To the reader: each result here is what a machine-learned model estimates the named functional would give, not a calculation or measurement. Some random noise has been added.

For reference, the ML-predicted r2SCAN segregation energy (minimum dopant energy over interface sites minus its energy within the semiconductor) for an interface between Zr3Ga2 and Si(001) containing substitutional Al (remark: an idealized interface) is -1.29 eV.
For the ZrNi3/Si(001) heterointerface hosting S on a host lattice site (remark: an idealized interface), we find the ML-predicted r2SCAN segregation energy (minimum dopant energy over interface sites minus its energy within the semiconductor) to be -2.3 eV.
Note that the ML-predicted r2SCAN interfacial segregation energy for interstitial vanadium at an interface site in the Mo3Si (A15)/Si(110) stack (remark: an idealized interface) is -2.78 eV.
The ML-predicted r2SCAN functional places the segregation energy (final minus initial energy as the dopant leaves the semiconductor interior for the best interface site) for the Ti2In5/Si(111) heterointerface hosting substitutional Zn (remark: an idealized interface) at -1.5 eV.
The predicted dopant segregation energy (positive if the dopant prefers the semiconductor interior to every interface site) for As at a site normally held by Si at an interface site in the ScPd3 (relaxed from COD 1523568)/Si(111) stack (remark: an idealized interface), using ML-predicted r2SCAN, is -0.6 eV.
With the ML-predicted r2SCAN functional, the minimum segregation energy (interface minus semiconductor interior, at the most favourable site) for the B interstitial at the interface of Si(111) with an overlayer of Hf5Ge3 (Mn5Si3 type) (remark: an idealized interface) works out to -3.21 eV.
The ML-predicted r2SCAN prediction for the segregation energy per atom (most stable interface position minus a position inside the semiconductor) of substitutional Si on the Ge site at the junction of Ti5Si3 and Ge(110) (remark: an idealized interface) is 0.0 eV.
For one Co atom in an interstitial position at the boundary between Ge(001) and a film of Sr (fcc) (remark: an idealized interface), the segregation energy at the ML-predicted r2SCAN level of theory is about -1.22 eV.
The table lists the ML-predicted r2SCAN interface segregation energy (referenced to the dopant inside the semiconductor, negative if the best interface site attracts it) for the Be-on-Ge substitution at the Ge(111) face beneath a layer of Pd2Si (remark: an idealized interface) as -1.29 eV.
Based on ML-predicted r2SCAN, the dopant segregation energy (positive if the dopant prefers the semiconductor interior to every interface site) for Se on a host lattice site at the boundary between Si(111) and a film of Mo3Ge (remark: an idealized interface) is estimated at -2.0 eV.
What does ML-predicted r2SCAN give for the segregation energy (best interface site versus semiconductor bulk, negative values favour pile-up) of an extra Au atom between lattice sites at an interface site in the Er3Si5/Si(110) stack (remark: an idealized interface)? -3.33 eV.
For the energy of segregation (dopant at the optimal interface site minus dopant in the semiconductor) of CaSi on Ge(001) with substitutional B on the Ge site at the interface (remark: an idealized interface), ML-predicted r2SCAN yields about -0.2 eV.
